Output of a DFT surrogate

With ML-DFT-r2SCAN, we obtain for Y4Hg7Pb (P4/nmm) a plasma frequency of 3.63 eV.
Calculations on intermetallic MgPd<sub>4</sub>Al<sub>3</sub> (R3, rhombohedral) with ML-DFT-r2SCAN yield a plasma frequency of 5.22 eV.